Q: What does an ML model of the study of adsorption in HSE06 (starting from r2SCAN's structures) give for the (100) surface of TiO(SO3) [I-4]?
A: The NH3 adsorption energy (HSE06) is -1.1 eV.

Task: estimate the ML-RPBE result for the (100) facet of WTiO4 [I4_1md, tetragonal].
Answer: E_ads(N) from RPBE 0.1 eV